{"compound": "YAg2O4", "space_group": "C2/c", "method": "ML-r2SCAN meta-GGA", "mh [mₑ]": 7.4}
{"compound": "Zn₂BeCl₆", "space_group": "C2/c", "method": "ML-r²SCAN+rVV10", "mh [mₑ]": 3.7}